Predictions of a model fitted to DFT for possibly hypothetical materials (not first-principles results).

We ran ML-DFT (r2SCAN) on amorphous Si80N9H11 at 2.691 g/cm³ (remark: a learned potential made the glass) and found that its DC dielectric constant is 17.8. We ran ML-DFT (r2SCAN) on a-Ge–As–Se (19 at.% Ge, 10 at.% As and 71 at.% Se) (remark: a learned potential made the glass) and found that its DC dielectric constant is 8.3. When amorphous Ta56H35Zr9 at 2.097 g/cm³ is calculated with ML-DFT (r2SCAN) (remark: a learned potential made the glass), the DC dielectric constant is 17.1. We ran ML-DFT (r2SCAN) on amorphous Mg97Ge3 oxynitride with 29% N (remark: a learned potential made the glass) and found that its DC dielectric constant is 10.9. When a-Ag–As–Se (9 at.% Ag, 36 at.% As and 55 at.% Se) is calculated with ML-DFT (r2SCAN) (remark: a learned potential made the glass), the DC dielectric constant is 15.6. We ran ML-DFT (r2SCAN) on amorphous Ta42Ti30Sr17Zr11 oxide (remark: a learned potential made the glass) and found that its DC dielectric constant is 20.6. We ran ML-DFT (r2SCAN) on a-Si₀.₆₄P₀.₂₇Te₀.₀₉Ox (remark: a learned potential made the glass) and found that its DC dielectric constant is 4.99. We ran ML-DFT (r2SCAN) on a-Ge–Si–Te (22 at.% Ge, 42 at.% Si and 36 at.% Te) (remark: a learned potential made the glass) and found that its DC dielectric constant is 16.9. We ran ML-DFT (r2SCAN) on a-Si–S (9 at.% Si and 91 at.% S) (remark: a learned potential made the glass) and found that its DC dielectric constant is 4.53. We ran ML-DFT (r2SCAN) on amorphous Ni79Si21 oxide (remark: a learned potential made the glass) and found that its DC dielectric constant is 9.9. We ran ML-DFT (r2SCAN) on amorphous Zr71W21Ta8 oxide (remark: a learned potential made the glass) and found that its DC dielectric constant is 19.8. We ran ML-DFT (r2SCAN) on amorphous Ge19S59Sn22 (remark: a learned potential made the glass) and found that its DC dielectric constant is 14.8.